Estimated by a model fitted to DFT

| Formula | Functional | Work of separation (WoS) [J/m^2] |
|---|---|---|
| BaNb4O6(100)/ZrNi3(10-10) interface | ML-predicted r2SCAN+rVV10 | 3.25 |